# A fitted model's guesses for real and hypothetical materials

CoCeOSe₂ (C2/m) by ML-r²SCAN → Drude plasma frequency 1.1 eV
RhMoP₂ (P2₁/m) by ML-r²SCAN → elastic shear modulus 103 GPa
glassy (Ge₀.₉₄Si₀.₀₆)O₂ by ML-r²SCAN+rVV10 (remark: a learned potential made the glass) → elastic modulus (E) 44 GPa
scheelite-type ZrGeO₄(103) contacted by orthorhombic CrB(111), coincidence cell 3 by ML-r²SCAN+rVV10 with HSE06 band edges (remark: this method failed a lab check) → n-type Schottky barrier 2.1 eV
CuYCaS₃ (Cmcm), Cu_S by ML-HSE06 (remark: further charges may be stable) → trap level Et − Ev (0/−) 1.9 eV
ML Sb₂Te₃/Sc(0001) by ML-r²SCAN+rVV10 with HSE06 band edges (remark: this method failed a lab check) → n-type Schottky barrier -0.2 eV
C₁₃H₁₉F₂NO₅ (P1̄) by ML-r²SCAN+rVV10 → E_f -0.5 eV/atom
Nb₃SbP₆O₂₄ (R3) by ML-r²SCAN → mh* 12 m₀
ML α-In₂Se₃ (octahedral In down)/NiAl(110) by ML-r²SCAN+rVV10 → unrelaxed W_sep 2.3 J/m²
ML PtTe₂/Cd(101̄0) by ML-r²SCAN+rVV10 with HSE06 band edges (remark: this method failed a lab check) → n-type Schottky barrier 0.7 eV
KTaO₃/Ba₀.₅Sr₀.₅ZrO₃ heterostructure on YLuO₃(001) by an ML model of a dielectric-dependent hybrid + spin-orbit coupling (remark: this method failed a lab check) → conduction band lineup (Ba₀.₅Sr₀.₅ZrO₃ measured from KTaO₃) 1.6 eV
amorphous Hf65Zr29Si4Ta2 oxide by ML-r²SCAN+rVV10 (remark: a learned potential made the glass) → energy of formation -3.7 eV/atom
carbon (C) (P6₃/mmc), dilute Ru dopant by ML-r²SCAN+rVV10 → ΔH_sol (elemental solute reference) 5.3 eV
RuLiKF₆ (P312) by ML-r²SCAN → predicted electronic band gap 0.6 eV
MnIr (P4/mmm), Ir and Mn on each other's sites, charge: 0 by ML-r²SCAN → energy cost of swapping two nearby atoms 1.4 eV
Ga₂ZnY₃ (P3̄m1), Ga–Y antisite pair, charge: 0 by ML-r²SCAN → energy cost of swapping two nearby atoms 2.3 eV
Si₁₈H₁₂CdF₆ (P1̄) by ML-r²SCAN+rVV10 → average electron effective mass 0.9 m₀
Ti3N (P-3m1), (01-11) surface by ML-r²SCAN+rVV10 → surface formation energy 2.3 J/m²
LaSc₂Cs (I4/mmm) by ML-r²SCAN → Drude plasma frequency 2.0 eV
InAs/In0.1875Al0.4375Ga0.375Sb on InP(001) by ML-HSE06 + spin-orbit coupling (remark: this method failed a lab check) → valence band lineup (InAs measured from In₀.₁₈₇₅Al₀.₄₃₇₅Ga₀.₃₇₅Sb) -0.6 eV
HgCdLi₂Te₂S₂ (Fmm2), V_Li by ML-r²SCAN with HSE06 band edges (remark: further charges may be stable) → trap level Et − Ev (0/−) 0.1 eV
AcAg2O4 (C2/c) by ML-r²SCANh → static relative permittivity 13
VCoAlB6 (Pbam), neutral Co vacancy, Co-rich by ML-r²SCAN → defect formation enthalpy ΔHf 1.6 eV
Ti₈N (P3̄m1) by ML-r²SCAN → E_f -0.5 eV/atom